# Predictions of a model fitted to DFT for materials that may not exist (not simulated directly)

With ML-r²SCAN+rVV10 with HSE06 band edges, we obtain for a N-on-S substitution in NaBa₂Sr₂SiS₄ (P-42m) (growth conditions giving the lowest defect formation energy) (remark: further charges may be stable) a formation energy (E_F = E_g/2) of 2.05 eV.

With ML-r²SCAN with HSE06 band edges, we obtain for the Te self-interstitial in Mg₂Te₃O₈ (P6₃mc) (growth conditions giving the lowest defect formation energy) (remark: further charges may be stable) a formation energy (E_F = E_g/2) of 3.47 eV.

Calculations on Cu on Zn's site in Sr7Li2Zn21Se29 (R3) with an ML model of the study of a defect (r²SCAN, against HSE06's band edges, with one trapped carrier's self-interaction removed) (remark: further charges may be stable) yield a formation energy of the defect with the Fermi level at mid-gap, under growth conditions that favour it of 0.15 eV.

Calculations on a Sm-on-Sc substitution in ScAl₃C₃ (P6₃/mmc) (growth conditions giving the lowest defect formation energy) with ML-r²SCAN with HSE06 band edges (remark: further charges may be stable) yield a formation energy (E_F = E_g/2) of 0.22 eV.

With ML-r²SCAN with HSE06 band edges, we obtain for Sc vacancy in Sc11O15N (P1) (in the growth that favours it most) (remark: further charges may be stable) a formation energy (E_F = E_g/2) of 3.53 eV.

With ML-r²SCAN with HSE06 band edges, we obtain for a Ge-on-Bi substitution in Bi₂Mo₃O₁₂ (dibismuth trimolybdenum dodecaoxide) (P2₁/c) (growth conditions giving the lowest defect formation energy) (remark: further charges may be stable) a formation energy (E_F = E_g/2) of 1.67 eV.

With ML-r²SCAN with HSE06 band edges, we obtain for Mo on Y's site in Y3Mo4O16F (P-1) (in the growth that favours it most) (remark: further charges may be stable) a formation energy (E_F = E_g/2) of 1.23 eV.

Calculations on a Cl interstitial defect in Mg₂CdSeS₂ (Cmc2₁) with an ML model of the study of a defect (r²SCAN+rVV10, against HSE06's band edges) (remark: further charges may be stable) yield a formation energy of the defect with the Fermi level at mid-gap, under growth conditions that favour it of 1.96 eV.

With ML-r²SCAN with HSE06 band edges, we obtain for a Mo-on-Ag substitution in YAgSe₂ (P2₁2₁2₁) (growth conditions giving the lowest defect formation energy) (remark: further charges may be stable) a formation energy (E_F = E_g/2) of 2.61 eV.

Calculations on O on F's site in Ba2PdS2F2 (Cmcm) with an ML model of the study of a defect (r²SCAN+rVV10, against HSE06's band edges) (remark: further charges may be stable) yield a formation energy of the defect with the Fermi level at mid-gap, under growth conditions that favour it of 1.31 eV.

Calculations on F on O's site in CsTaB2O6 (Pmn21) (in the growth that favours it most) with ML-r²SCAN with HSE06 band edges (remark: further charges may be stable) yield a formation energy (E_F = E_g/2) of -1.11 eV.

Calculations on a Li vacancy in K₅Li₃Mo₄O₁₆ (P1) (growth conditions giving the lowest defect formation energy) with ML-r²SCAN with HSE06 band edges (remark: further charges may be stable) yield a formation energy (E_F = E_g/2) of 0.72 eV.

With an ML model of the study of a defect (r²SCAN, against HSE06's band edges), we obtain for a H interstitial defect in LiGa₃As₂S₂ (P-4m2) (remark: further charges may be stable) a formation energy of the defect with the Fermi level at mid-gap, under growth conditions that favour it of 1.65 eV.

With ML-r²SCAN with HSE06 band edges, we obtain for a Nb-on-Ti substitution in Mg₂TiS₄ (Imma) (growth conditions giving the lowest defect formation energy) (remark: further charges may be stable) a formation energy (E_F = E_g/2) of -0.08 eV.

With ML-r²SCAN with HSE06 band edges, we obtain for the Ag self-interstitial in Ag₂CuP₄O₁₂ (C2/c) (growth conditions giving the lowest defect formation energy) (remark: further charges may be stable) a formation energy (E_F = E_g/2) of 1.09 eV.

With ML-r²SCAN+rVV10 with HSE06 band edges, we obtain for a N-on-Se substitution in Li₂ZrGeSe₄ (P-4) (growth conditions giving the lowest defect formation energy) (remark: further charges may be stable) a formation energy (E_F = E_g/2) of 1.39 eV.

Calculations on a H interstitial defect in SiC (silicon carbide) (P6₃mc) with an ML model of the study of a defect (r²SCAN, against HSE06's band edges) (remark: further charges may be stable) yield a formation energy of the defect with the Fermi level at mid-gap, under growth conditions that favour it of 3.01 eV.

Calculations on a S-on-H antisite in C₁₂H₁₀O₂S₂ (P2₁/c) (growth conditions giving the lowest defect formation energy) with ML-r²SCAN with HSE06 band edges (remark: further charges may be stable) yield a formation energy (E_F = E_g/2) of 1.38 eV.

With ML-r²SCAN with HSE06 band edges, we obtain for a Mg interstitial defect in Ba₂Ga₆O₁₁ (Pnnm) (growth conditions giving the lowest defect formation energy) (remark: further charges may be stable) a formation energy (E_F = E_g/2) of 0.39 eV.

Calculations on Sb on Cd's site in CdZnS2 (P-4m2) with an ML model of the study of a defect (r²SCAN, against HSE06's band edges) (remark: further charges may be stable) yield a formation energy of the defect with the Fermi level at mid-gap, under growth conditions that favour it of 1.03 eV.

Calculations on a S-on-Li antisite in LiSc₂InS₄ (R-3m) (growth conditions giving the lowest defect formation energy) with ML-r²SCAN+rVV10 with HSE06 band edges (remark: further charges may be stable) yield a formation energy (E_F = E_g/2) of 1.42 eV.

Calculations on a Sb-on-Te substitution in InGeTe₃ (P-31m) (growth conditions giving the lowest defect formation energy) with ML-r²SCAN+rVV10 with HSE06 band edges (remark: further charges may be stable) yield a formation energy (E_F = E_g/2) of 0.96 eV.

Calculations on a H interstitial defect in Ca₃Ge₂P₄ (P2₁/c) (growth conditions giving the lowest defect formation energy) with ML-r²SCAN with HSE06 band edges (remark: further charges may be stable) yield a formation energy (E_F = E_g/2) of 1.16 eV.

With ML-r²SCAN with HSE06 band edges, we obtain for a Mg-on-Li substitution in LiGaHf₂O₆ (C2/c) (growth conditions giving the lowest defect formation energy) (remark: further charges may be stable) a formation energy (E_F = E_g/2) of -0.47 eV.